Machine-learning estimates, not calculations

[surrogate r2SCAN+rVV10] Ti5Al2C3(0001) with a MoSi2(001) overlayer: separation work = 4.6 J m⁻²
[surrogate r2SCAN+rVV10] LuTaO4(010) with a Zn2V2O7(110) overlayer: separation work = 1.7 J m⁻²
[surrogate r2SCAN+rVV10] HfTe5(021) with a Nb(110) overlayer: separation work = 2.2 J m⁻²
[surrogate r2SCAN+rVV10] Mo-terminated Mo3Si(001)/Al(111) interface (remark: this method has passed no lab check, and failed one on pairs that react): ideal work of separation (W_sep) = 3.4 J m⁻²
[surrogate r2SCAN+rVV10] LiBr(110) with a monoclinic MoO2(100) overlayer (remark: this method failed a lab check: work of separation): separation work = 0.6 J m⁻²
[surrogate r2SCAN+rVV10] KMgH3(100) with a CsCl(110) overlayer: separation work = 0.2 J m⁻²
[surrogate r2SCAN+rVV10] NiSb2(010) with a LiGa(111) overlayer: separation work = 1.4 J m⁻²
[surrogate r2SCAN+rVV10] BaAg2(011) with a ScAl3(111) overlayer: separation work = 1.5 J m⁻²
[surrogate r2SCAN+rVV10] LaSF(101) with a Cu(110) overlayer (remark: this method failed a lab check: work of separation): separation work = 1.2 J m⁻²
[surrogate r2SCAN+rVV10] PbSe(110) with an InS(010) overlayer: separation work = 0.7 J m⁻²
[surrogate r2SCAN+rVV10] Sc2Te3(001) with a Ru(0001) overlayer (remark: this method failed a lab check: work of separation): separation work = 1.8 J m⁻²
[surrogate r2SCAN+rVV10] ZnGa2S4(100) with a PrHg(100) overlayer (remark: this method failed a lab check: work of separation): separation work = 2.5 J m⁻²